# Properties predicted by machine learning

Within ML-r2SCAN, Lu1 Mg2 Sc1 Se2 Te3 [P2_1/m] is found to have a conduction-band effective mass of 0.70 m_0. Ba2 I1 Li1 O6 [Cmmm] was studied in ML-HSE06, where its predicted electronic band gap equals 4.21 eV.